| Crystal | Space group | Method | Remark | Highest-frequency Γ mode without LO–TO splitting [cm⁻¹] |
|---|---|---|---|---|
| Ba5Zn2Cd3O10 | P3121 | ML-HSEsol | without LO-TO splitting | 653 |
| cubic MoNi3S4 | P-43m, no. 215 | ML-r²SCAN | without LO-TO splitting | 443 |
| orthorhombic Cu4Al2Ti3Y3 | Amm2, no. 38 | ML-r²SCAN | without LO-TO splitting | 314 |
| Sr2Ag2SbP | P-6m2 | ML-r2SCAN+rVV10 | without LO-TO splitting | 209 |
| orthorhombic VZrCuS4 | Pmma, no. 51 | ML-r²SCAN | without LO-TO splitting | 386 |
| rhombohedral NpAc3Rb3S8 | R-3m, no. 166 | ML-r2SCAN+rVV10 | without LO-TO splitting | 273 |
| monoclinic Cr2PdCaBa2F14 | C2/c, no. 15 | ML-r2SCAN+U | without LO-TO splitting | 606 |
| CaNi2O3 | P-3m1 | ML-r2SCAN+U | without LO-TO splitting | 549 |
| orthorhombic In2MgO4 | Cmcm, no. 63 | ML-r²SCAN | without LO-TO splitting | 646 |
| KInOS | I212121 | ML-r²SCAN | without LO-TO splitting | 581 |
| CaGd2NiO5 | Immm | ML-r2SCAN+U | without LO-TO splitting | 739 |
| cubic Sr4Si3Ag5Pt10 | Fm-3m, no. 225 | ML-r²SCAN | without LO-TO splitting | 386 |
| ZnAl2GeN4 | I-42m | ML-r2SCANh | without LO-TO splitting | 775 |
| orthorhombic CrSc3O6 | Cmc2_1, no. 36 | ML-r²SCAN | without LO-TO splitting | 710 |
| orthorhombic CdSrSiSe4 | Ama2, no. 40 | ML-r²SCAN | without LO-TO splitting | 438 |
| monoclinic LiYC2N4 | P2_1/m, no. 11 | ML-r²SCAN | without LO-TO splitting | 2198 |
| Li2CaSnTe2S2 | C2 | ML-r2SCAN+rVV10 | without LO-TO splitting | 375 |
| triclinic Co3Fr4F10 | P-1, no. 2 | ML-r2SCAN+U | without LO-TO splitting | 454 |
| monoclinic NbAlSrO5 | C2/c, no. 15 | ML-r²SCAN | without LO-TO splitting | 911 |
| orthorhombic Pb7Sb2F20 | Cmcm, no. 63 | ML-r²SCAN | without LO-TO splitting | 525 |
| LaYO3 | Pnma | ML-r²SCAN | without LO-TO splitting | 620 |
| Mn6Al2MoAu3N6 | Pmmm | ML-r2SCAN+rVV10 | without LO-TO splitting | 750 |
| monoclinic Rb2CO3 | P2_1/c, no. 14 | ML-r2SCAN0 | without LO-TO splitting | 1509 |
| orthorhombic Cu2AgNaCl4 | I222, no. 23 | ML-HSEsol | without LO-TO splitting | 335 |
| orthorhombic CrGa2S4 | Immm, no. 71 | ML-r²SCAN | without LO-TO splitting | 393 |
| rhombohedral Au2Ni3CoSe6S2 | R3m, no. 160 | ML-r²SCAN | without LO-TO splitting | 357 |
| Ba4PbMo5O10F20 | P1 | ML-r²SCAN | without LO-TO splitting | 1006 |
| orthorhombic Cu3NiO4 | Cmmm, no. 65 | ML-r²SCAN | without LO-TO splitting | 584 |
| triclinic NpFeRbN3 | P-1, no. 2 | ML-r²SCAN | without LO-TO splitting | 736 |
| Ti8Nb4Mo4W2O39 | P1 | ML-r2SCAN+U | without LO-TO splitting | 893 |
| La9Al2GaO18 | C2/c | ML-r²SCAN | without LO-TO splitting | 791 |
| monoclinic PuCa2Te3 | C2/m, no. 12 | ML-r²SCAN | without LO-TO splitting | 182 |